# Machine-learning estimates for known or invented materials (not simulated directly)

Calculations on BaCrTeO6 (space group P-31c, no. 163) (T = 300 K) with ML-r2SCAN yield a phonon thermal conductivity of the isotopically pure crystal of 4 W/m-K.